Properties predicted by machine learning for known or invented materials (not simulated directly)

Calculations on P6/mmm ZrB2(0001) on Pnma Sr3SiO(010) with ML-r2SCAN+rVV10 with HSE06 band edges (remark: this method failed a lab check) yield an electron Schottky barrier of 0.92 eV. Calculations on an I4/mcm W$_{5}$Si$_{3}$(100)/Pnma BaCu$_{2}$Se$_{2}$(100) stack with ML-r2SCAN+rVV10 with HSE06 band edges (remark: this method failed a lab check) yield an electron Schottky barrier of 0.91 eV. With ML-r2SCAN+rVV10 with HSE06 band edges, we obtain for Fm-3m Pt(100) on P63/mmc MoSe2(0001) (remark: this method failed a lab check) an electron Schottky barrier of 0.77 eV. Calculations on an I4/mmm WSi$_{2}$(001)/R-3m SrCN$_{2}$(01-12) stack with ML-r2SCAN+rVV10 with HSE06 band edges (remark: this method failed a lab check) yield an electron Schottky barrier of 1.45 eV. With ML-r2SCAN+rVV10 with HSE06 band edges, we obtain for a Cmcm NiB(010)/Fm-3m NaCl(100) stack (remark: this method failed a lab check) an electron Schottky barrier of 3.19 eV. Calculations on Fddd TiSi2(010) on Fm-3m NaBr(110) with ML-r2SCAN+rVV10 with HSE06 band edges (remark: this method failed a lab check) yield an electron Schottky barrier of 1.62 eV. With ML-r2SCAN+rVV10 with HSE06 band edges, we obtain for a P6$_{3}$/mmc AuSn(10-11)/F-43m GaAs(110) stack (remark: this method failed a lab check) an electron Schottky barrier of 0.89 eV. With ML-r2SCAN+rVV10 with HSE06 band edges, we obtain for Cmcm TiSi2(021) on Pna21 ZnGeN2(100) (remark: this method failed a lab check) an electron Schottky barrier of 0.94 eV. With ML-r2SCAN+rVV10 with HSE06 band edges, we obtain for a Pm-3n V$_{3}$Sn(110)/Pm-3m UO$_{3}$(100) stack, coincidence cell 3 (remark: this method failed a lab check) an electron Schottky barrier of 0.32 eV. Calculations on a P-3m1 PtSe$_{2}$(0001)/P4$_{3}$2$_{1}$2 ZnP$_{2}$(001) stack with ML-r2SCAN+rVV10 with HSE06 band edges (remark: this method failed a lab check) yield an electron Schottky barrier of 1.40 eV. Calculations on a Pm-3m LaSn$_{3}$(110)/P-1 Nb$_{2}$Se$_{9}$(001) stack with ML-r2SCAN+rVV10 with HSE06 band edges (remark: this method failed a lab check) yield an electron Schottky barrier of 0.57 eV. With ML-r2SCAN+rVV10 with HSE06 band edges, we obtain for a Fm-3m Ag(100)/R-3m KErS$_{2}$(10-14) stack (remark: this method failed a lab check; 4f levels left out) an electron Schottky barrier of 0.85 eV.